formula & space group & functional & result \\
\hline
Zr2B3 & Cmcm & ML-DFT (r2SCAN) & unscreened plasma energy of free electrons 4.09 eV \\
Ga4La3V7 & C2/m, No. 12 & ML-DFT (r2SCAN) & interband ε2 (0.5 eV) 57 \\
BaCu4P2 & R-3m, No. 166 & ML-DFT (r2SCAN) & elastic constant (C33) 152 GPa \\
Fr2Ni3Sb3Ti3Zr & P2_1/m, No. 11 & ML-DFT (r2SCAN) & reflectance (650 nm) 42.2 % \\
HfGe2Sb4Te8Se2 & P21 & ML-r²SCAN+SOC & r2SCAN gap with the coupling 0.48 eV \\
F6K5Rb & C2/m, No. 12 & ML-r²SCAN+SOC & conduction spin splitting 0.0 meV \\
Cr2Fe2NiTi2V3 & Pmmn, No. 59 & ML-DFT (r2SCAN) & formation energy with spin-orbit coupling -0.10 eV/atom \\
LaPdSn2 & P2_1/m, No. 11 & ML-DFT (r2SCAN) & permittivity at 633 nm (ε2) 17.8 \\